These notes report only estimates from a machine-learned model of what the named methods would give, not calculations or measurements. Some random noise has been added.

The short answer is that the ML-predicted HSE06 pair binding energy (isolated defects minus complex) for neutral defects for Pd on Ga's site next to Sb on N's site in wurtzite GaN (P63mc) is 2.9 eV.
Next is Bi on O's site next to Cd on Cu's site in Cu2O (Pn-3m), where ML-predicted HSE06 puts the binding energy for neutral defects (energy cost of separating the pair) at 2.16 eV.
For reference, the ML-predicted HSE06 binding energy (positive if they attract) (between neutral defects) for the Au–Ta complex (Auᵢ–Taᵢ) in h-BN (P6₃/mmc, hexagonal) is 2.5 eV.
For the As–Co complex (As_Al–Coᵢ) in corundum (alumina), the binding energy of the complex (positive means attraction) for neutral pair from neutral constituents expected from ML-predicted HSE06 is 2.16 eV.
The ML-predicted HSE06 functional places the binding energy (positive if they attract) (between neutral defects) for the Te–Ga complex (TeO–GaCe) in fluorite CeO2 at 4.1 eV.
Property: association energy (neutral pair from neutral constituents, positive = bound); system: Au_i-Fe_Ga in GaN; ML-predicted HSE06 value: 1.0 eV.
Next is a complex of a Mn interstitial and a vanadium interstitial in sinoite (Si$_{2}$N$_{2}$O), where ML-predicted HSE06 puts the association energy (positive = bound) for neutral defects at 3.3 eV.
The ML-predicted HSE06 E<sub>bind</sub> (positive if bound) for neutral defects for a sulfur interstitial defect complexed with a nickel interstitial defect in tetragonal germania is 2.8 eV.
The ML-predicted HSE06 value of the binding energy (positive if they attract) (between neutral defects) for a vanadium-on-indium substitution paired with a zinc vacancy in IGZO (InGaZnO₄) (P2/m, ordered alloy) is about 3.7 eV.
According to ML-predicted HSE06, the E_bind (> 0 is attractive) for neutral pair from neutral constituents for P on Se's site next to interstitial Sc in 2H-WSe2 (P63/mmc) equals about 2.2 eV.
In the case of Be on W's site next to interstitial Ta in 2H-WS2 (P63/mmc), the pairing energy for neutral defects (isolated defects minus complex) from ML-predicted HSE06 is 5.8 eV.
[ML-predicted HSE06] The binding energy Eb for neutral defects (energy cost of separating the pair) for interstitial F next to interstitial Zr in InGaZnO4 (P2/m, an ordered alloy) is 4.2 eV.
